1. SiTiLaOxNy glass (Si:Ti:La = 60:22:18, O:N = 41:59): ML-r2SCAN+rVV10 (remark: a learned potential made the glass) E_form -2.08 eV atom⁻¹
2. amorphous Mg56Bi32Si12 oxide: ML-r2SCAN+rVV10 (remark: a learned potential made the glass) E_form -2.38 eV atom⁻¹
3. amorphous Co91Mg9: ML-r2SCAN (remark: a learned potential made the glass) E_form 0.09 eV atom⁻¹
4. As0.08Te0.44S0.48 glass: ML-r2SCAN+rVV10 (remark: a learned potential made the glass) E_form 0.10 eV atom⁻¹